ML-r2SCAN+rVV10 predicts that the LaGaO3 (010)/Al3Sc (111) interface (remark: this method failed a lab check) has a W_sep of 2.50 J m-2.
ML-r2SCAN with HSE06 band edges predicts that ScAu deposited on InAs (110) (remark: this method failed a lab check) has a Schottky barrier to the conduction band of -0.57 eV.